Estimates for ideal, clean interfaces

{"compound": "Ti3AlC2(0001) (P6_3/mmc) on top of ZrGeTe4(010) (Cmc2_1)", "method": "ML-estimated r2SCAN+rVV10", "remark": "this method failed a lab check: work of separation", "work of separation [J/m²]": 2.5}
{"compound": "P-421c Pd4Se(100) on Im-3m W(110)", "method": "ML-estimated r2SCAN+rVV10", "work of separation [J/m²]": 4.94}
{"compound": "V2GaC(0001) (P6_3/mmc) on top of K2O(111) (Fm-3m)", "method": "ML-estimated r2SCAN+rVV10", "remark": "this method failed a lab check: work of separation", "work of separation [J/m²]": 0.6}
{"compound": "Sr(001) on CoSi(110) (FeSi structure)", "method": "ML-estimated r2SCAN+rVV10", "remark": "this method has passed no lab check, and failed one on pairs that react", "work of separation [J/m²]": 1.94}